{"formula": "SnS", "sg": "P4/nmm", "case": "Cu_i defect, under the most favorable growth conditions for the defect", "xc": "ML-r²SCAN+rVV10 with HSE06 band edges", "remark": "further charges may be stable", "formation energy for EF in the middle of the band gap [eV]": 1.09}
{"formula": "In5Ga5Ag10Te8Se12", "sg": "P-1", "case": "Pd_Ga defect, under the most favorable growth conditions for the defect", "xc": "ML-r²SCAN+rVV10 with HSE06 band edges", "remark": "further charges may be stable", "formation energy for EF in the middle of the band gap [eV]": 1.63}